Machine-learning estimates, not calculations

monoclinic HfO2, Cd on Hf's site next to interstitial Li | surrogate HSE06 | binding energy for all-neutral constituents: 5.06 eV
4H-SiC, Cl-on-C substitution in the first coordination shell of the Cl-on-C substitution | ML-estimated HSE06 | binding energy of the complex formed via Cl_C(0) + Cl_C(+1) → Cl_C–Cl_C(+1): 1.04 eV
diamond cubic Si, Pd on Si's site next to interstitial O | ML-estimated HSE06 | energy released by the reaction Pd_Si(0) + O_i(0) → Pd_Si–O_i(0): 0.57 eV
alpha-quartz SiO2 (space group P3221), single As atom replacing Si adjacent to K substituting for Si | ML-estimated HSE06 | defect-pair binding energy for As_Si(+1) + K_Si(+1) → As_Si–K_Si(+2): 0.31 eV
zinc-blende GaAs, Sc at a site normally held by Ga adjacent to a single Y atom replacing Ga | ML-predicted HSE06 | binding energy for Sc_Ga(0) + Y_Ga(0) → Sc_Ga–Y_Ga(0): -0.01 eV
SiGe, ordered as zinc blende (the real alloy is random), Ba_Si-O_i pair | estimated HSE06 | pair binding energy (Ba_Si(0) + O_i(0) → Ba_Si–O_i(0)): 0.73 eV
α-Al2O3, Ca_Al-Sn_Al pair | ML-HSE06 | complex binding energy, Ca_Al(0) + Sn_Al(+1) → Ca_Al–Sn_Al(+1): 0.29 eV
β-Ga2O3, one N atom in place of a host O atom and the O_i defect on neighbouring sites | surrogate HSE06 | pair binding energy (N_O(+1) + O_i(0) → N_O–O_i(+1)): 1.26 eV
α-Ge, nearest-neighbour pair of F at an interstitial site and the N_Ge substitutional defect | ML-HSE06 | neutral-state association energy: 1.43 eV
zinc-blende InP (space group F-43m), Na_In-V_P complex | ML-HSE06 | energy gain upon Na_In(-2) + v_P(+3) → Na_In–v_P(+1): 2.25 eV